MnH2S4O14 (No. 14), (11-1) face, from the bulk band edges
functional: ML-r2SCAN+rVV10
electron affinity χ: 3.06 eV

Cs2Sr4Te5 (P-3m1)
functional: ML-r2SCAN shifted to the HSE06 gap with spin–orbit coupling
absorption coefficient at 589 nm from direct transitions: 0.0 per μm

P11Cu4Co9 (No. 65)
functional: ML-DFT (r2SCAN)
g(EF): 0.319 per eV per atom

Na2V2ReSO7F4 (C2/c)
functional: ML-r2SCAN+U
log-log slope of magnetic moment versus volume: 0.07